Output of a DFT surrogate (not calculations)

Formula	Method	Remark	Result
amorphous Y$_{2}$O$_{3}$–Al$_{2}$O$_{3}$–SiO$_{2}$ (34.4 mol% Y$_{2}$O$_{3}$, 29.5 mol% Al$_{2}$O$_{3}$, 36.1 mol% SiO$_{2}$)	an ML model of a learned potential	-	mass density (ρ) 3.85 g cm⁻³
Pt(111) deposited on Pd$_{2}$Si(10−11)	ML-r2SCAN+rVV10	this method failed a lab check	ideal work of separation 3.33 J/m2